Surrogate-model predictions for known or invented materials (not simulated directly):

Crystal & Method & Remark & Interfacial work of separation [J/m²] \\
\hline
KSmS$_{2}$(10$\bar{1}$4) deposited on InNbO$_{4}$(010) & ML-r2SCAN+rVV10 & this method failed a lab check & 0.96 \\
R-3m Bi(01-12) on I-42d CuAlTe2(110) & ML-r2SCAN+rVV10 & this method failed a lab check & 0.36 \\
MgCl$_{2}$(0001) deposited on MgAu(110) & ML-r2SCAN+rVV10 & this method failed a lab check & 0.29 \\
Fm-3m ScSb(100) on P4132 Mo3Al2C(100), fit 2 & ML-r2SCAN+rVV10 & this method failed a lab check & 2.21 \\
Fd-3m CoAl2O4(100) on I4/mmm K2HgO2(001) & ML-r2SCAN+rVV10 & this method failed a lab check & 1.15 \\
RuO$_{2}$(100) deposited on Ni$_{2}$Si(101) & ML-r2SCAN+rVV10 & this method failed a lab check & 2.62 \\
Cmcm Hf3AlN(001) on Fm-3m PbSe(100) & ML-r2SCAN+rVV10 & this method failed a lab check & 1.97 \\
P-3m1 Sb2Te(0001) on C2/m Ga2O3(100) & ML-r2SCAN+rVV10 & this method failed a lab check & 0.35 \\